Surrogate-model predictions

{"formula": "α-Al2O3", "case": "nearest-neighbor pair of an Y_Al substitution and boron in place of one aluminum atom", "xc": "ML-estimated HSE06", "remark": "shallow levels aren't counted", "transition level for -2/-4 relative to the VBM [eV]": 8.03}